Please note that all values here are machine-learned estimates of the indicated method's results, not actual calculations or measurements. Some random noise has been added.

The ML-estimated HSE06 defect-pair binding energy for one Br atom in place of a host N atom and substitutional Zn on the Al site in adjacent positions in the AlN (P63mc) lattice (remark: all defects neutral) is 5.4 eV.
Applied to Ga occupying one Ge site located at the Ge(110)/IrGe boundary (remark: an idealized interface), ML-estimated r2SCAN gives the segregation energy (energy change on moving the dopant from inside the semiconductor to its most stable interface site) as -0.83 eV.
For reference, the ML-estimated HSE06 trap binding energy (last interstitial only, all species neutral, positive if trapped) for the S_i defect held at the vacancy-dopant cluster PV in germanium is 3.0 eV.
System: SiGe with the Ta interstitial sitting right next to one Ca atom in place of a host Si atom (remark: all defects neutral); functional: ML-estimated HSE06; pairwise binding energy: 1.9 eV.
Property: relaxed work of separation; system: the Cd(0001)/B-ended HfB2(0001) (aluminium diboride structure) stack with 1/4 ML of B between the layers (remark: not checked against measurements); ML-estimated r2SCAN value: 0.54 J/m2.
Applied to interstitial Pd at an interface site in the amorphous Ti0.8B0.2O1.63N0.18/SiGe(001) stack (remark: an idealized interface; a learned potential made the glass), ML-estimated r2SCAN gives the segregation energy (final minus initial energy as the dopant leaves the semiconductor interior for the best interface site) as -0.72 eV.
Density functional theory with ML-estimated r2SCAN puts the bulk-to-interface segregation energy for the Sn_Si substitutional defect at the boundary between Si(111) and a film of Mo3P (remark: an idealized interface) at -0.3 eV.
The segregation energy (negative when the best interface site is more stable than a site inside the semiconductor) for F at an interstitial site at the interface of NbGe2 on Ge(110) (remark: an idealized interface), according to ML-estimated r2SCAN, is about -0.8 eV.
With exchange and correlation described by ML-estimated HSE06, the total binding energy (fully separated minus clustered, neutral charge states throughout) for a monovacancy with two As and one Te substituted in its first shell in germanium is 5.5 eV.
Property: bulk-to-interface transfer energy (dopant energy at the best interface site minus that in the semiconductor); system: the La5Si3 (relaxed from COD 1531377)/Si(001) interface with the Ta interstitial (remark: an idealized interface); ML-estimated r2SCAN value: about -1.5 eV.
At the ML-estimated HSE06 level, the pair binding strength (energy by which the neutral pair lies below its separate neutral constituents) for Sr substituting for Sc and one S atom in place of a host O atom side by side in bixbyite Sc2O3 is 0.8 eV.
Density functional theory with ML-estimated r2SCAN puts the dopant segregation energy (best interface site relative to the semiconductor interior, negative if the interface is preferred) for a single C atom replacing Si at the plane of contact between PdGe and Si(001) (remark: an idealized interface) at -0.5 eV.
Using ML-estimated HSE06, we find that the binding energy (neutral pair relative to its separate neutral parts, positive if bound) for SiO2 containing Na on the Si sublattice and Cd substituting for Si as nearest neighbours is 4.2 eV.
The entry for rutile GeO2 with the S_O substitutional defect sitting right next to the Ag_i defect records the ML-estimated HSE06 binding energy (energy released when two neutral defects form a neutral pair) as 0.3 eV.
With exchange and correlation described by ML-estimated r2SCAN+rVV10, the relaxed interfacial work of separation for Ag(111) in contact with Si-ended A15-type V3Si(111) across an interface containing 12.4 atoms/nm² of C (remark: this method has passed no lab check, and failed one on pairs that react) is about 1.2 J/m².
ML-estimated r2SCAN+rVV10 | Pt(111) on rhenium trioxide-type ReO3(110) with 7.6 atoms/nm² of C where the two meet (remark: this method has passed no lab check, and failed one on pairs that react) | work of separation after relaxation | 0.9 J/m²
With the ML-estimated r2SCAN functional, the relaxed separation work for the Ni(001)/tetragonal zirconia-type HfO2(101) interface after the addition of an amount of Cl equivalent to 3/4 ML (remark: not checked against measurements) works out to 0.24 J/m².
ML-estimated HSE06 predicts the defect-pair binding energy for the nearest-neighbour pair of Sb on the Ge sublattice and an extra Co atom between lattice sites in germanium (remark: all defects neutral) to be 0.5 eV.
